The following values are all machine-learning estimates of the named functional's results, rather than calculations or measurements. Some random noise has been added.

Entry for Cu(111) on rutile-type RuO2(100) with 0.20 ML of S where the two meet (remark: this method has passed no lab check, and failed one on pairs that react): ML-predicted r2SCAN+rVV10 relaxed work of separation (impurity left on the energetically preferred surface) = 0.9 J/m^2.
For Cu on Sr's site next to Li on Sr's site in tetragonal SrTiO3 (I4/mcm), the ML-predicted HSE E_bind (positive = bound) for neutral defects is 0.27 eV.
For diamond-cubic Ge containing a single Na interstitial attached to a single AsV defect, the capture energy (drop in energy on adding one neutral interstitial to the neutral cluster) expected from ML-predicted HSE is about 1.97 eV.
The ML-predicted r²SCAN result for the segregation energy of the Zn/Si(111) interface with an extra S atom between lattice sites (remark: an idealized interface) is -2.4 eV.
Our ML-predicted r²SCAN estimate of the film-substrate work of separation (including relaxation, with the impurity remaining on the surface where it is more stable) for an overlayer of La(111) on rock salt-type HfC(001) with C at an areal density of 12.8 nm^-2 at the buried interface (remark: not checked against measurements) is 0.86 J/m^2.
What does ML-predicted r²SCAN give for the relaxed interfacial work of separation of an overlayer of RuAl(110) on Y-terminated aluminium diboride-type YB2(11-21) with Si at a dose of 1.3e15 cm^-2 at the buried interface (remark: not checked against measurements)? 3.0 J/m^2.
At the ML-predicted HSE level, the binding energy (positive if they attract) (between neutral defects) for N on Ge's site next to interstitial H in zinc-blende SiGe (F-43m, an ordered alloy) is 2.37 eV.
For Be on Si's site next to interstitial C in zinc-blende SiGe (F-43m, an ordered alloy), the association energy (energy cost of separating the pair) for neutral pair from neutral constituents expected from ML-predicted HSE is 1.60 eV.
As for an interstitial Au atom at the Pt/SiGe(110) interface (remark: an idealized interface), the segregation energy (negative when the best interface site is more stable than a site inside the semiconductor) with ML-predicted r²SCAN comes out at -2.9 eV.
Using ML-predicted r²SCAN, we find that the work of separation after relaxation for Cr(110) deposited over F at a coverage of 0.50 ML on FeB-type TiB(210) (remark: not checked against measurements) is about 1.6 J/m^2.
The ML-predicted r2SCAN+rVV10 result for the work of separation (relaxed separated slabs minus the joined interface, per unit area, with the impurity on its preferred side) of Cu3Au(111)/rock salt-type SrO(001) with 10.6 Mg atoms per square nanometre between film and substrate (remark: this method failed a lab check: a work of adhesion's change between two substrates) is 1.4 J/m^2.
For a single Mg atom replacing Ge at the Co/Ge(110) interface (remark: an idealized interface), the ML-predicted r²SCAN interfacial segregation energy (energy at the preferred interface site, taking the semiconductor interior as zero) is about -2.30 eV.
